## Li<sub>3</sub>Mg<sub>6</sub>InIr<sub>2</sub>S<sub>12</sub> (Fm-3m)
ML-r2SCAN meta-GGA results
predicted band-gap energy: 1.82 eV